ML-DFT-r2SCAN gives monoclinic Ba₂Zn₃Cl₁₀ [C2/m] a hole mass of 4.8 m_e.